Machine-learning estimates, not calculations

[estimated r2SCAN+rVV10] hexagonal SrAg5(0001)/rhombohedral InF3(11-20) (remark: this method failed a lab check: work of separation): work of separation = 1.8 J/m²
[estimated r2SCAN+rVV10] P63/mmc Ti2GaN(0001) on C2/m As2Te3(100) (remark: this method failed a lab check: work of separation): work of separation = 3.2 J/m²